Machine-learning estimates, not calculations

Task: estimate the estimated HSE06 result for the P_O-W_Hf pair in monoclinic HfO2 (remark: shallow levels aren't counted).
Answer: E(-1/-2) − E_VBM 5.03 eV

Q: What does ML-estimated HSE06 give for substitutional As on the Ca sublattice paired with a Si atom occupying a Ca site in fluorite CaF2 (remark: shallow levels aren't counted)?
A: The +1/-1 charge-state transition energy above the VBM is 6.26 eV.